Machine-learning estimates, not calculations

K(110) coating on Hf-ended SrHfO3(101) | ML-estimated r²SCAN+rVV10 (remark: this method failed a lab check: a work of adhesion's change between two substrates) | ideal work of separation (W_sep): 0.69 J/m^2
I4/mmm Pt2Si(112) on P-3m1 CaMg2As2(10-11) | ML-estimated r²SCAN+rVV10 (remark: this method failed a lab check: work of separation) | separation work: 1.38 J/m^2
orthorhombic Ti2Se(100)/tetragonal Ni2B(110) interface | ML-estimated r²SCAN+rVV10 | separation work: 3.86 J/m^2
orthorhombic CuSe2(101)/cubic ThP(100) interface | ML-estimated r²SCAN+rVV10 | separation work: 1.79 J/m^2
hexagonal CuS(0001)/cubic AuZn(111) interface | ML-estimated r²SCAN+rVV10 | separation work: 1.51 J/m^2
P4/nmm SmSF(001) on F-43m GaAs(100) | ML-estimated r²SCAN+rVV10 | separation work: 0.85 J/m^2
orthorhombic Ag2BaSnS4(100)/monoclinic As2Te3(001) interface | ML-estimated r²SCAN+rVV10 | separation work: 0.32 J/m^2
R-3m SnSb2Te4(0001) on R-3 ZnTiO3(0001) | ML-estimated r²SCAN+rVV10 | separation work: 0.42 J/m^2
Pm-3m MgPd(111) on F-43m InSb(111)A | ML-estimated r²SCAN+rVV10 (remark: this method failed a lab check: work of separation) | separation work: 1.96 J/m^2
Fm-3m SrO(100) on Fd-3m MgSc2S4(110) | ML-estimated r²SCAN+rVV10 | separation work: 0.82 J/m^2
cubic Pt(110)/trigonal Sm2O2S(01-11) interface | ML-estimated r²SCAN+rVV10 (remark: this method failed a lab check: work of separation) | separation work: 1.86 J/m^2
hexagonal Ru2B3(10-10)/cubic SrF2(110) interface | ML-estimated r²SCAN+rVV10 (remark: this method failed a lab check: work of separation) | separation work: 1.04 J/m^2
cubic TiIr3(111)/tetragonal MgF2(101) interface | ML-estimated r²SCAN+rVV10 (remark: this method failed a lab check: work of separation) | separation work: 1.11 J/m^2
cubic Mo(110)/orthorhombic BeO2H2(001) interface | ML-estimated r²SCAN+rVV10 (remark: this method failed a lab check: work of separation) | separation work: 0.8 J/m^2
orthorhombic HfSi(210)/monoclinic Ni3Sn4(100) interface | ML-estimated r²SCAN+rVV10 | separation work: 2.86 J/m^2
tetragonal CrO2(110)/tetragonal TiAl(001) interface | ML-estimated r²SCAN+rVV10 | separation work: 5.37 J/m^2
tetragonal In(110)/tetragonal V3S(100) interface | ML-estimated r²SCAN+rVV10 | separation work: 2.23 J/m^2
cubic NbIr3(110)/orthorhombic Sb2S3(100) interface | ML-estimated r²SCAN+rVV10 (remark: this method failed a lab check: work of separation) | separation work: 2.62 J/m^2
cubic PtIn2(110)/orthorhombic BaZnF4(110) interface | ML-estimated r²SCAN+rVV10 (remark: this method failed a lab check: work of separation) | separation work: 0.68 J/m^2
P-3m1 CaMg2As2(0001) on Pnma BeAl2O4(100) | ML-estimated r²SCAN+rVV10 | separation work: 1.79 J/m^2
tetragonal Ba2Nb5O9(001)/cubic FeCo(110) interface | ML-estimated r²SCAN+rVV10 | separation work: 2.17 J/m^2
orthorhombic WP2(010)/tetragonal CsAgO(100) interface | ML-estimated r²SCAN+rVV10 (remark: this method failed a lab check: work of separation) | separation work: 1.03 J/m^2
cubic Li(100)/tetragonal ZrSiS(001) interface | ML-estimated r²SCAN+rVV10 | separation work: 1.29 J/m^2
hexagonal Zn(0001)/hexagonal Co(0001) interface | ML-estimated r²SCAN+rVV10 | separation work: 2.86 J/m^2